Formula & Space group & Case & Theory & Remark & Result \\
\hline
Zr$_3$Au/H-terminated diamond(001) metal-semiconductor junction & - & - & ML-r2SCAN with HSE06 band edges & this method failed a lab check & n-type SBH 4.36 eV \\
La2V2N5 & P21 & (10-1) surface & ML-RPBE & - & energy of hydrogen adsorption with the revised Perdew–Burke–Ernzerhof (RPBE) functional -0.54 eV \\